Learned estimates of DFT results for possibly hypothetical materials (not first-principles results).

- junction between SrHfO₃ and AgTaO₃, coherently strained to (001)-oriented NdScO₃: an ML model of a dielectric-dependent hybrid with spin–orbit coupling (remark: this method failed a lab check) conduction-band offset (second layer minus the first layer) -2.1 eV
- junction between La₀.₅Bi₀.₅Lu₀.₅Y₀.₅O₃ and LaInO₃, coherently strained to (001)-oriented BaZrO₃: an ML model of a dielectric-dependent hybrid with spin–orbit coupling (remark: this method failed a lab check) conduction-band offset (second layer minus the first layer) 0.0 eV
- junction between β-Al₁.₂₅In₀.₂₅Ga₀.₅O₃ and β-(Al₀.₂₅Ga₀.₇₅)₂O₃, coherently strained to (001)-oriented β-Al₀.₅In₀.₅GaO₃: an ML model of a dielectric-dependent hybrid with spin–orbit coupling (remark: this method failed a lab check) conduction-band offset (second layer minus the first layer) -0.3 eV
- β-Al1.5In0.5O3/β-AlGaO3 on β-Al0.5Ga1.5O3(001): an ML model of a dielectric-dependent hybrid with spin–orbit coupling (remark: this method failed a lab check) conduction-band offset (second layer minus the first layer) 0.1 eV
- β-AlGaO3/β-Al1.5In0.5O3 on β-Al0.75Ga1.25O3(001): an ML model of a dielectric-dependent hybrid with spin–orbit coupling (remark: this method failed a lab check) conduction-band offset (second layer minus the first layer) -0.2 eV
- junction between Ba₀.₅Sr₀.₅HfO₃ and SrZrO₃, coherently strained to (001)-oriented KNbO₃: an ML model of a dielectric-dependent hybrid with spin–orbit coupling (remark: this method failed a lab check) conduction-band offset (second layer minus the first layer) -0.1 eV
- junction between SrSn₀.₇₅Ge₀.₂₅O₃ and KNb₀.₇₅Sb₀.₂₅O₃, coherently strained to (001)-oriented LaScO₃: an ML model of a dielectric-dependent hybrid with spin–orbit coupling (remark: this method failed a lab check) conduction-band offset (second layer minus the first layer) -0.4 eV
- junction between β-Al₀.₇₅In₀.₅Ga₀.₇₅O₃ and β-Al₀.₇₅In₀.₂₅GaO₃, coherently strained to (010)-oriented β-In₀.₂₅Ga₁.₇₅O₃: an ML model of a dielectric-dependent hybrid with spin–orbit coupling (remark: this method failed a lab check) conduction-band offset (second layer minus the first layer) 0.5 eV
- junction between β-(Al₀.₃₇₅Ga₀.₆₂₅)₂O₃ and β-Al₁.₂₅In₀.₅Ga₀.₂₅O₃, coherently strained to (001)-oriented β-Al₀.₂₅Ga₁.₇₅O₃: an ML model of a dielectric-dependent hybrid with spin–orbit coupling (remark: this method failed a lab check) conduction-band offset (second layer minus the first layer) -0.2 eV
- junction between Sr₀.₅Ca₀.₅Zr₀.₇₅Sn₀.₂₅O₃ and SrHfO₃, coherently strained to (001)-oriented SrTiO₃: an ML model of a dielectric-dependent hybrid with spin–orbit coupling (remark: this method failed a lab check) conduction-band offset (second layer minus the first layer) 0.0 eV
- junction between NaSbO₃ and LaAl₀.₅Sc₀.₅O₃, coherently strained to (001)-oriented LaAlO₃: an ML model of a dielectric-dependent hybrid with spin–orbit coupling (remark: this method failed a lab check) conduction-band offset (second layer minus the first layer) 3.2 eV
- β-AlGaO3/β-Al0.75Ga1.25O3 on β-Al1.5Ga0.5O3(010): an ML model of a dielectric-dependent hybrid with spin–orbit coupling (remark: this method failed a lab check) conduction-band offset (second layer minus the first layer) -0.3 eV
- junction between SrSnO₃ and NaTaO₃, coherently strained to (001)-oriented KNbO₃: an ML model of a dielectric-dependent hybrid with spin–orbit coupling (remark: this method failed a lab check) conduction-band offset (second layer minus the first layer) 0.1 eV
- La0.5Y0.5Sc0.25In0.75O3/SrZr0.75Hf0.25O3 on KTa0.75Nb0.25O3(001): an ML model of a dielectric-dependent hybrid with spin–orbit coupling (remark: this method failed a lab check) conduction-band offset (second layer minus the first layer) -0.1 eV
- junction between SrZr₀.₂₅Ge₀.₇₅O₃ and AgSbO₃, coherently strained to (001)-oriented PrScO₃: an ML model of a dielectric-dependent hybrid with spin–orbit coupling (remark: this method failed a lab check) conduction-band offset (second layer minus the first layer) -2.6 eV
- junction between Ba₀.₅Sr₀.₅TiO₃ and NaSbO₃, coherently strained to (001)-oriented YGaO₃: an ML model of a dielectric-dependent hybrid with spin–orbit coupling (remark: this method failed a lab check) conduction-band offset (second layer minus the first layer) -0.9 eV